Estimated by a model fitted to DFT

compound & functional & work of separation per unit area [J/m²] \\
\hline
I4/mcm Pt3Ge(101) on Fd-3m YPt2(111) & ML-estimated r²SCAN+rVV10 & 4.2 \\